Estimates, from a fitted model

Columns: ML-estimated rigidity modulus [GPa]; ML-estimated melting point [K]
Ga0.6In0.2Fe6.32Bi0.88: 49.9 1328
Mn2C: 102 1650
GdP0.1As0.9: 52 2347
K2SnHgS4: 12.3 1002
Sr7Si2O3: 32.1 1696
K2LiTcI7: 6.1 694
Lu2Co2Ge: 51 1532
EuGa3: 36.9 1119
Mg3Al8Ge6O27: 56 1851
SrHo2S4: 35.1 1970
Ti0.94Hf0.06N0.994: 190 3043
Fm-3m HfC0.7736N0.1934: 201 4001
LuNi: 33.7 1466
YTl2P2: 29.7 1286
CrMoRh: 90 1840
P2_1/c P2Mo3O12: 41.5 1122